{"compound": "HfAl3CN3", "space_group": "#6", "system": "(011) surface", "method": "ML-r²SCAN", "valence band maximum below the vacuum level [eV]": 4.8}
{"compound": "YRbTeSe", "space_group": "#160", "system": "(11-26) surface", "method": "ML-r²SCAN", "valence band maximum below the vacuum level [eV]": 4.4}